Estimates, from a fitted model

ML-estimated a lattice parameter [Å]:
P4/mmm YW$_2$Si$_2$C: 4.163
I4/mmm Ca$_{0.5}$Sr$_{0.5}$Co$_{1.9}$As$_2$: 3.988
P6/mmm EuPt$_5$: 5.399
P4/nmm AgHLaO$_4$: 6.268
I4/mcm Mn$_3$Cd$_5$: 7.78
P6$_3$/mmc Ta$_2$SnSc$_3$: 5.112
R-3m Nd$_{12}$Se: 8.46
P-62m GaAlAu: 6.250
Im-3 BaAs$_{12}$Rh$_4$: 8.92
P4/nmm NdSiNi: 4.176
R-3m ErNb6Si5: 6.78
P-3 Ag$_2$FeHO$_8$P$_2$: 8.17
P-6c2 RbSb(SnO$_3$)$_3$: 7.90
ordered K$_{0.8}$Rb$_{1.2}$S (P-62c): 7.82
P-62m LuAgNi: 6.53
P4/nmm BaAgTeF: 4.542
I41md MnRuS4: 6.53
P6/mmm NdMn$_5$Si$_6$Ru: 6.243
Fm-3m VFeSiRh: 5.960
I4/mmm Dy$_2$Bi$_{0.95}$As$_{0.05}$O$_2$: 3.900
P4/nmm TbAsIrO: 3.927
I-43d Sr$_3$S$_4$: 8.36
P6$_3$ Ba$_4$Pb$_3$O$_9$Cl$_2$: 6.53
Fm-3m K$_3$ScCl$_6$: 10.45